Values estimated by a neural network (not calculations).

formula; symmetry; system; theory; remark; result
(112̄3) rhombohedral CoFe₃Ge surface; R3̄m; -; ML-DFT (r2SCAN); -; surface energy γ 2.06 J/m²
R3̄m YOF(0001) with a P4₂/mnm SnO₂(100) overlayer; -; -; ML-r2SCAN+rVV10 with HSE06 band edges; -; valence band step from YOF to SnO₂ -0.57 eV
(011) orthorhombic MoN₉PdTi₉ surface; C222₁; -; ML-DFT (r2SCAN); -; electron work function 3.48 eV
a-AlBOxNy (Al:B = 92:8, O:N = 53:47); -; -; ML-r2SCAN with HSE06's shift; "a learned potential made the glass; this method failed a lab check"; estimated Tauc bandgap Eg 4.38 eV
monoclinic CrF₇Pb₂; P2₁/c; -; ML-r2SCAN+U; -; E_f -2.81 eV/atom
interface between crystalline W₃TiN₄ and a-HfO₂; -; -; ML-DFT (r2SCAN); "a learned potential made the glass; this method failed a lab check"; effective work function of the metal on the dielectric 4.21 eV
a-Ga₀.₈₁Ti₀.₁₉O₁.₅₉₅; -; -; ML-DFT (r2SCAN); a learned potential made the glass; form. energy -2.41 eV/atom
Cu2CoO2(BO3); P21/c; -; ML-r2SCAN+U; -; G 67 GPa
P3̄m1 CaMg₂N₂(0001) with a P6₃/mmc Zn(0001) overlayer; -; -; ML-r2SCAN+rVV10; this method failed a lab check; work of separation 0.97 J/m²
Ti4TaN4; I4/m; -; ML-hybrid DFT (HSE06); -; estimated energy band gap 0.00 eV
Ti4SbS2; Cmcm; -; ML-r2SCAN+rVV10; -; B0 127 GPa
(131) monoclinic B₂Li₄N₄Ra surface; C2/c; -; ML-DFT (r2SCAN); -; surface energy γ 0.68 J/m²
Sn(100) on V2O5(001) (shcherbinaite structure); -; -; ML-r2SCAN+rVV10 with HSE06 band edges; -; Ec − EF at the interface 0.49 eV
(101) tetragonal Ba₃La₂O₆ surface; I4/mmm; from the bulk band edges; ML-DFT (r2SCAN); -; valence band maximum below the vacuum level 3.76 eV
LaF3; P-3c1; -; ML-hybrid DFT (HSE06); -; estimated energy band gap 9.47 eV
ZnSb2F12; P-1; -; ML-DFT (r2SCAN); -; r2SCAN-calculated ε_inf 2.22
Zr2CrSc6; P6/mmm; -; ML-revTPSS; -; E_f 0.07 eV/atom
a-Mg₀.₄₆Si₀.₂₉Al₀.₂₅O₁.₄₁₅; -; -; ML-DFT (r2SCAN); a learned potential made the glass; DC dielectric constant 7.8
interface between a-Mg₀.₈Dy₀.₂O₁.₁ and Si; -; -; ML-r2SCAN with hybrid band edges, after melting in r2SCAN; "this method failed a lab check; 4f levels left out"; conduction band step from Si to Mg₀.₈Dy₀.₂O₁.₁ 1.46 eV
(001) monoclinic C₃Fe₂U₂ surface; C2/m; -; ML-DFT (r2SCAN); -; electron work function 3.47 eV
a-Ga₁₆S₄₇Si₃₇; -; -; ML-hybrid DFT (HSE06); a learned potential made the glass; estimated bandgap without tail states 2.42 eV
orthorhombic RbTe₃TmZn; Cmcm; -; ML-r2SCAN and r2SCAN+rVV10; -; static dielectric constant κ 11.5
GaAs(001) with a PdPb₂ overlayer; -; -; ML-r2SCAN with HSE06 band edges; this method failed a lab check; Ec − EF at the interface 0.78 eV
a-Si₀.₇Ta₀.₂₄Mg₀.₀₆O₂.₀₆; -; -; ML-DFT (r2SCAN); a learned potential made the glass; form. energy -2.92 eV/atom